compound & symmetry & theory & electronic polarisability [Å³ per formula unit] \\
\hline
Cu2InAlSe4 & I-42m & ML-HSE06 & 30.1 \\